formula & symmetry & functional & 633 nm reflectance [%] \\
\hline
hexagonal Ca2Cu3Zn & P63/mmc & ML-r²SCAN & 69.9 \\
tetragonal BeSn2Bi2 & P4/mbm & ML-r2SCAN+rVV10 & 73.0 \\
hexagonal Ce6U2Mn3MoC8 & P-62m & ML-r²SCAN & 50.2 \\
tetragonal Th2TiInCo7Pd2 & P-4 & ML-r²SCAN & 58.1 \\
tetragonal Li2Ni2IrPtGa2 & P-4m2 & ML-r²SCAN & 59.5 \\
Y8Zr3Ge9PtAu3 & Fmmm & ML-r²SCAN & 48.8 \\
monoclinic IrV3Te8 & C2 & ML-r²SCAN & 41.1 \\
V2CuNbN & P4/mmm & ML-r²SCAN & 55.8 \\
Sr4MgZn2 & R-3m & ML-r²SCAN & 52.1 \\
monoclinic RhCo2Sn4 & P2 & ML-r²SCAN & 51.0 \\
monoclinic Y4AgO2S & P2/m & ML-r2SCAN+rVV10 & 53.1 \\
monoclinic DyNiP & C2/m & ML-r²SCAN & 45.6 \\
cubic Ta2VCr & Fm-3m & ML-r²SCAN & 50.5 \\
cubic ZrMoSi4 & F-43m & ML-r²SCAN & 52.0 \\
tetragonal Mg4Rh3Zn & P4/mmm & ML-r²SCAN & 68.2 \\
tetragonal Ca3Ti2Sn & P4/mmm & ML-r²SCAN & 55.0 \\